Predictions of a model fitted to DFT (not calculations).

Task: estimate the ML-r2SCAN meta-GGA result for Y₂Pt₃AgAl₄ intermetallic (P4̄m2) (remark: probably metallic, and in good metals electrons carry most of the heat).
Answer: minimum lattice thermal conductivity κ_min 0.620 W/(m·K)

Q: What does ML-r2SCAN meta-GGA give for the calcium platinum boride Ca₂Pt₆B (Fm3̄m) (remark: probably metallic, and in good metals electrons carry most of the heat)?
A: The minimum lattice thermal conductivity κ_min is 0.688 W/(m·K).

Task: estimate the ML-r2SCAN meta-GGA result for MgAu₂Ag₂Sc₂ intermetallic (C2/m) (remark: probably metallic, and in good metals electrons carry most of the heat).
Answer: minimum lattice thermal conductivity κ_min 0.603 W/(m·K)

Q: What does ML-r2SCAN meta-GGA give for Ca₂Mn₃B₂Rh₆ (P31m) (remark: probably metallic, and in good metals electrons carry most of the heat)?
A: The minimum lattice thermal conductivity κ_min is 1.02 W/(m·K).

Q: What does ML-r²SCAN+U give for the chromium tin oxide CrSnO₄ (I4̄)?
A: The minimum lattice thermal conductivity κ_min is 0.509 W/(m·K).

Q: What does ML-r2SCAN meta-GGA give for La3CSe2 (Fddd) (remark: probably metallic, and in good metals electrons carry most of the heat)?
A: The minimum lattice thermal conductivity κ_min is 0.631 W/(m·K).

Q: What does ML-r2SCAN meta-GGA give for rubidium metaborate (R3̄c)?
A: The minimum lattice thermal conductivity κ_min is 0.667 W/(m·K).

Q: What does ML-r2SCAN meta-GGA give for SrCa5NiPbI8F2 (P-1)?
A: The minimum lattice thermal conductivity κ_min is 0.320 W/(m·K).

Task: estimate the ML-r2SCAN meta-GGA result for ScMg2Ag2 (Pca21) (remark: probably metallic, and in good metals electrons carry most of the heat).
Answer: minimum lattice thermal conductivity κ_min 0.668 W/(m·K)

Task: estimate the ML-r2SCAN meta-GGA result for cesium hexafluoroosmate(V) (R3̄).
Answer: minimum lattice thermal conductivity κ_min 0.382 W/(m·K)

Q: What does ML-r2SCAN meta-GGA give for TbZn₂ intermetallic (Imma) (remark: probably metallic, and in good metals electrons carry most of the heat)?
A: The minimum lattice thermal conductivity κ_min is 0.642 W/(m·K).

Q: What does ML-r²SCAN+rVV10 give for SiOSe (C2)?
A: The minimum lattice thermal conductivity κ_min is 0.587 W/(m·K).

Task: estimate the ML-r2SCAN meta-GGA result for Fe₅V₃Mn₂MgLa₆ (Cmm2) (remark: probably metallic, and in good metals electrons carry most of the heat).
Answer: minimum lattice thermal conductivity κ_min 0.517 W/(m·K)

Q: What does ML-r²SCAN+rVV10 give for Sr₃OSe₂ (C2/c)?
A: The minimum lattice thermal conductivity κ_min is 0.565 W/(m·K).

Q: What does ML-r2SCAN meta-GGA give for NbVZn5Cu2W6 (P4/mmm) (remark: probably metallic, and in good metals electrons carry most of the heat)?
A: The minimum lattice thermal conductivity κ_min is 0.95 W/(m·K).

Q: What does ML-r²SCAN+rVV10 give for Ra4Te3Se (R3)?
A: The minimum lattice thermal conductivity κ_min is 0.265 W/(m·K).

Task: estimate the ML-r2SCAN meta-GGA result for PbHf(AsO4)2 (C2/m).
Answer: minimum lattice thermal conductivity κ_min 0.84 W/(m·K)

Task: estimate the ML-r²SCAN+rVV10 result for CsGaBr4 (P212121).
Answer: minimum lattice thermal conductivity κ_min 0.235 W/(m·K)

Q: What does ML-r2SCAN meta-GGA give for Tm6Pt23 (Pmc21) (remark: probably metallic, and in good metals electrons carry most of the heat)?
A: The minimum lattice thermal conductivity κ_min is 0.664 W/(m·K).

Q: What does ML-r2SCAN meta-GGA give for Zn6CoPd3Au8 (R-3m) (remark: probably metallic, and in good metals electrons carry most of the heat)?
A: The minimum lattice thermal conductivity κ_min is 0.589 W/(m·K).

Task: estimate the ML-r2SCAN meta-GGA result for the erbium rhenium nitride Er₁₂Re₅N₁₅ (P6̄2m) (remark: probably metallic, and in good metals electrons carry most of the heat).
Answer: minimum lattice thermal conductivity κ_min 1.12 W/(m·K)

Q: What does ML-r²SCAN+U give for MnFeSO₆ (P2₁/c)?
A: The minimum lattice thermal conductivity κ_min is 1.45 W/(m·K).

Task: estimate the ML-r2SCAN meta-GGA result for Zr₃Pd₂Zn₄ intermetallic (C2/m) (remark: probably metallic, and in good metals electrons carry most of the heat).
Answer: minimum lattice thermal conductivity κ_min 0.811 W/(m·K)

Task: estimate the ML-r2SCAN meta-GGA result for Ca₂RuIrSn₄ intermetallic (Amm2) (remark: probably metallic, and in good metals electrons carry most of the heat).
Answer: minimum lattice thermal conductivity κ_min 0.604 W/(m·K)